Machine-learning estimates for real and hypothetical materials (not first-principles results)

[ML-DFT-HSE06] In4TeS3 (space group Pmn2_1, No. 31): double refraction = 0.161
[ML-DFT-r2SCAN] KCaVO4 (space group Pnma): highest polar LO phonon frequency = 957 cm⁻¹
[ML-r²SCAN with HSE06 band edges] InGa3O6 (space group P-1, No. 2), Fe substituting for Ga, at the defect's most favorable μ limit (remark: further charges may be stable): formation energy in the -1 charge state with the Fermi level at the valence band maximum = 4.17 eV
[ML-DFT-r2SCAN] Sc2Os5Si (space group I4mm, No. 107): ρ0 × λ = 15.7 ×10⁻¹⁶ Ω m²
[ML-r²SCAN+U shifted to the HSE06 gap] RaGa2(P2O7)2 (space group C2/c): long-wavelength Δn = 0.0187
[ML-r²SCAN+rVV10] Y6MgCd2Te12 (space group C2/m, No. 12): lattice vibrational free energy at 50 K = 18.5 meV atom⁻¹
[ML-DFT-r2SCAN] YMnB2Pt11 (space group P6/mmm): reflectivity at 550 nm = 57.8 %
[ML-DFT-r2SCAN] MgSn3O6 (space group Cmmm): transverse sound velocity = 2.95 km s⁻¹
[ML-r²SCAN+rVV10] amorphous Ti47Al41P12 oxynitride with 9% N (remark: a learned potential made the glass): average number of nearest neighbors per cation = 4.89
[ML-DFT-r2SCAN] PdTiB (space group P2_1/c, No. 14): imaginary part of the dielectric constant due to interband transitions at 1 eV = 36.0
[ML-DFT-r2SCAN] UTi7NbP5 (space group P4/mmm, No. 123): ρ0 × λ = 20.7 ×10⁻¹⁶ Ω m²
[ML-DFT-r2SCAN] LaNbO4 (space group C2/c, No. 15), temp. 300 K: percentage contribution of four-phonon processes to the scattering of heat-carrying phonons = 12.3